Neural-network predictions for real and hypothetical materials (not simulated directly):

We ran ML-r2SCAN on a palladium/indium arsenide (110) Schottky junction and found that its energy per unit interface area is -1.14 J/m². When Nb3Au2 on InAlP2(001) is calculated with ML-r2SCAN, the energy per unit interface area is 0.09 J/m². When a ditantalum silicide/InGaP2 (110) Schottky junction is calculated with ML-r2SCAN, the energy per unit interface area is 1.15 J/m². When a Ta2Se/gallium nitride (000-1) Schottky junction is calculated with ML-r2SCAN, the energy per unit interface area is 0.63 J/m². When a zirconium disilicide/InGaAs2 (110) Schottky junction is calculated with ML-r2SCAN, the energy per unit interface area is 0.43 J/m². We ran ML-r2SCAN on Y3Ge5 on 3C-SiC(001) and found that its energy per unit interface area is 1.68 J/m². When Pd2Ga on GaN(000-1) is calculated with ML-r2SCAN, the energy per unit interface area is 1.72 J/m². We ran ML-r2SCAN on Pd3Sn on α-Ga2O3(0001) and found that its energy per unit interface area is 1.57 J/m².